SrNbMoO₆ (space group P1, #1) by ML-r²SCAN+U → elastic constant (C11) 208 GPa
Ca₄Mn₃Ni₉Pd₆ (space group Immm, #71) by ML-r2SCAN → elastic constant (C11) 182 GPa
Ba8Ir2Au (space group C2/m) by ML-r2SCAN → elastic constant (C11) 21 GPa
WPdZnIn (space group F222, #22) by ML-r2SCAN → elastic constant (C11) 229 GPa
Th₅Sc₅Mn₁₃C₉N₉ (space group I-43m, #217) by ML-r2SCAN → elastic constant (C11) 298 GPa
Ba₂SmPaO₆ (space group Fm-3m, #225) by ML-r2SCAN → elastic constant (C11) 241 GPa
AlIn7Si15HgSb10 (space group C2/m) by ML-r²SCAN+rVV10 and r²SCAN → elastic constant (C11) 98 GPa
MnNbF₆ (space group Fm-3m, #225) by ML-r²SCAN+U → elastic constant (C11) 155 GPa